Estimates, from a fitted model

Columns: ML-estimated band gap [eV]; ML-estimated formation enthalpy [eV/atom]
Ag2GeSe4Sr: 1.4, -0.77
Cd3Cl4Se2Zn: 2.8, -1.12
Hf0.1Sn0.9S: 1.1, -0.63
AgCdPS4: 2.7, -0.47
SrLa2ZnO5: 4.7, -3.19
Ge2Hg3Na2Te8: 0.9, -0.33
ClNb2O6Sr2: 3.5, -3.10
Ga0.857In0.143N: 2.8, -0.61